According to ML-r²SCAN+rVV10, C2H10MgN8O4 (P2_1/c) has a m_h* of 6.7 m₀. At the ML-DFT-r2SCAN level, CaCo2SiO6 (P2_1/c) shows a m_h* of 8.1 m₀. According to ML-r²SCAN+U, MgW4O9 (P4/n) has a m_h* of 4.7 m₀. At the ML-r²SCAN+rVV10 level, barium tetrachloroaluminate (BaAl2Cl8) (P2/c) shows a m_h* of 6.3 m₀. According to ML-r²SCAN+U, NiAs2O4 (P4_2/mbc) has a m_h* of 2.69 m₀. According to ML-r²SCAN+rVV10, Cs2SrTeCl8 (P2/m) has a m_h* of 4.0 m₀. According to ML-DFT-r2SCAN, barium nonahydridorhenate (BaReH9) (Cmcm) has a m_h* of 1.43 m₀. According to an ML model of a calculation of effective masses (r²SCAN on HSE06's structure, without spin-orbit coupling), Sr2Mg3Al12Co2O25 (C2) has a mean hole effective mass m_h* of 24.2 m₀. According to ML-DFT-r2SCAN, NaErP4O12 (P21) has a m_h* of 12.5 m₀. At the ML-DFT-r2SCAN level, Na4MgU3O12 (Fdd2) shows a m_h* of 4.3 m₀. According to ML-r²SCAN+U+rVV10, Li2FeI4 (I-42m) has a m_h* of 5.2 m₀. According to ML-r²SCAN, without spin-orbit coupling, averaged at 300 K, In2Ga3O6N (P3m1) has a mean hole effective mass m_h* of 4.1 m₀. According to ML-DFT-r2SCAN, NaTbP4O12 (P-1) has a m_h* of 13.3 m₀. At the ML-r²SCAN+rVV10 level, Nd3N2OBr (Pnma) shows a m_h* of 2.15 m₀. At the ML-DFT-r2SCAN level, BaCrIO6 (P312) shows a m_h* of 17.3 m₀. According to ML-DFT-r2SCAN, Rb2CdCl2F2 (I4/mmm) has a m_h* of 3.4 m₀.